These calculated values have been blurred a little, so none is exact.

Going by approximate DFT-r2SCAN, the segregation energy (from the interior of Si0.75Ge0.25) for Be incorporated on Ge or Si sites at the boundary between the Si0.75Ge0.25 layer and the underlying Si(110) (1.19×10¹⁴ cm⁻²) (remark: the alloy is an ordered stand-in) should be 0.0 eV.
At the approximate HSE06 + spin-orbit coupling level, the electron barrier from the first layer into the second for In0.75Al0.25As0.1875P0.8125/InP on InP(001) is -0.07 eV.
The table lists the approximate DFT-r2SCAN vacancy formation energy for vacancy-mediated Cu diffusion on the Al sublattice in Al as 0.67 eV.
Within the approximate DFT-HSE06 approximation, the binding energy (positive if they attract) (Fermi level at mid-gap) for the Na_Cu–Mg_Cu center in cuprite Cu2O takes the value 0.44 eV.
Here the electron barrier from the first layer into the second for the β-Al0.75In0.5Ga0.75O3/β-(AlxGa1−x)2O3 (x = 0.25) heterojunction grown on β-Al0.5Ga1.5O3(001) is given by approximate dielectric-dependent hybrid + spin-orbit coupling as 0.4 eV.
The entry for PdBi2 on Ge(001) (remark: this method failed its lab check) records the approximate r2SCAN with HSE06 band edges electron barrier as 0.7 eV.
The entry for F_i at the Ge/Si(001) heterointerface (1.69×10¹⁴ cm⁻²) records the approximate DFT-r2SCAN segregation energy (from the interior of Ge) as -0.02 eV.
Our approximate dielectric-dependent hybrid + spin-orbit coupling estimate of the electron barrier from the first layer into the second for the SrxPb1−xZrO3 (x = 0.5)/BaSnxTi1−xO3 (x = 0.5) heterojunction grown on PbZrO3(001) (remark: this method failed a lab check: barrier for electrons) is about -0.21 eV.
The approximate DFT-r2SCAN value of the metastable transition level above valence band (0/-1) for the H_i defect in GaP is 1.45 eV.
This section concerns Pd hopping between interstitial positions in fluorite-type CaF2 (doubly positive, unpaired electrons: 2) (remark: r2SCAN's barrier changed by -0.37 eV from the smaller supercell to the larger, so it may not be converged in the cell's size), whose migration barrier (in all three dimensions) in approximate DFT-r2SCAN is 2.4 eV.
The approximate r2SCAN+rVV10 with HSE06 band edges value of the hole barrier from the lower sheet into the upper for monolayer molybdenum ditelluride stacked on monolayer antimony telluride (remark: this method failed a lab check: barrier for holes) is about -0.03 eV.
For the migration barrier (within the (0 0 1) plane) for As hopping between interstitial positions in bulk 2H-WSe2 (singly positive, unpaired electrons: 2) (remark: r2SCAN's barrier changed by -0.17 eV from the smaller supercell to the larger, so it may not be converged in the cell's size), the approximate DFT-r2SCAN value is about 0.04 eV.
The approximate r2SCAN (VASP, on a learned potential's structure, cutoff ev: 450, mesh ang: 32, semicore: True) result for the segregation energy per defect of a (11-22) ruthenium grain boundary with sulfur in interstice 1 and the host atoms removed from the spacious site and the compressed site is about -2.0 eV.
Method: approximate DFT-r2SCAN; property: migration barrier (in all three dimensions); structure: vacancy-mediated B diffusion on the Ga sublattice in GaP (triply negative) (remark: The lowest form's or the saddle's largest moves, in the smaller cell and then in HSE06, add up to over 0.8 Å, so HSE06's value is less sure); value: 3.27 eV.
